Machine-learning estimates, not calculations

| Formula | Theory | Remark | Work of separation W$_{sep}$ [J m-2] |
|---|---|---|---|
| platinum(111) bonded to anti-rutile-type dititanium nitride (110) | ML-r²SCAN+rVV10 | this method has passed no lab check, and failed one on pairs that react | 4.89 |
| LaRh(001) deposited on barium peroxide (001) | ML-r²SCAN+rVV10 | this method failed a lab check: work of separation | 2.41 |
| P21/c Co2Al9(001) on P6/mmm AlB2(10-12) | ML-r²SCAN+rVV10 | - | 3.07 |
| tantalum carbide (100) deposited on LaGa$_{2}$(0001) | ML-r²SCAN+rVV10 | - | 1.98 |
| ruthenium(0001) bonded to lithium metasilicate-type lithium metasilicate (100) | ML-r²SCAN+rVV10 | this method failed a lab check: a work of adhesion's change between two substrates | 0.71 |
| iridium(111) bonded to SnO2-ended cubic perovskite-type barium stannate (001) | ML-r²SCAN+rVV10 | this method failed a lab check: a work of adhesion's change between two substrates | 2.11 |
| P63/mmc V2AlC(0001) on Cmcm BaPd(010) | ML-r²SCAN+rVV10 | - | 1.82 |
| Mo$_{3}$Ga(100) deposited on vanadium phosphide (10-10) | ML-r²SCAN+rVV10 | - | 3.79 |
| tin(100) bonded to carbon(110) (diamond type) | ML-r²SCAN+rVV10 | this method failed its lab check | 2.33 |
| P63/mcm Hf5Al3N(10-10) on I4/mmm Pt2Si(112) | ML-r²SCAN+rVV10 | - | 3.86 |
| Sr$_{3}$Sn$_{2}$O$_{7}$(100) deposited on zinc aluminum telluride (100) | ML-r²SCAN+rVV10 | - | 0.33 |
| Fd-3m Bi2Ir2O7(111) on P-31m InSiTe3(0001) | ML-r²SCAN+rVV10 | this method failed a lab check: work of separation | 0.67 |
| iridium(111) deposited on zinc thioaluminate (110) | ML-r²SCAN+rVV10 | this method failed a lab check: work of separation | 1.56 |
| bismuth niobate (100) deposited on trigonal germanium dioxide (10-10) | ML-r²SCAN+rVV10 | - | 2.06 |
| RbHoSe$_{2}$(11-20) deposited on indium monoselenide (0001) (P6$_{3}$/mmc) | ML-r²SCAN+rVV10 | - | 0.27 |
| Y$_{3}$Ge$_{5}$(001) deposited on barium tungstate (001) | ML-r²SCAN+rVV10 | this method failed a lab check: work of separation | 0.74 |